# Learned estimates of DFT results (not calculations)

compound, space group, functional, remark, result
Y2NbS5, R-3m, ML-r2SCAN+rVV10, -, predicted band gap 0.00 eV
monolayer SnS on Tl(10-10), -, ML-r2SCAN+rVV10, -, unrelaxed W_sep 0.45 J m⁻²
amorphous ZrO2 covered by crystalline CuIr, -, ML-r²SCAN, a learned potential made the glass; this method failed a lab check, effective work function (EWF) 4.76 eV
BaSi6 on AlAs(001), -, ML-r2SCAN with HSE06 band edges, this method failed a lab check, n-type barrier height 0.85 eV